Estimated by a model fitted to DFT

Crystal	Functional	Remark	Work of separation [J/m²]
P42/nmc HfO2(001) on Fd-3m ZnAl2S4(100)	estimated r2SCAN+rVV10	-	0.84
ZrTe₃(001) (P2₁/m)/RbErS₂(101̄4) (R3̄m) junction	estimated r2SCAN+rVV10	this method failed a lab check: work of separation	0.37
Fe(110) on SnO2(101) (rutile structure)	estimated r2SCAN+rVV10	this method failed a lab check: a work of adhesion's change between two substrates	2.9
NbB₂(0001) (P6/mmm)/Tb(0001) (P6₃/mmc) junction	estimated r2SCAN+rVV10	-	4.33